Approximate values from a learned model for materials that may not exist (not first-principles results):

| crystal | space group | theory | remark | highest optical phonon frequency at Γ [cm^-1] |
|---|---|---|---|---|
| triclinic CaBiAs3OsPd3O18 | P-1 | ML-r2SCAN | without LO-TO splitting | 792 |
| LaB3O6 | Cc | ML-r2SCAN | without LO-TO splitting | 1479 |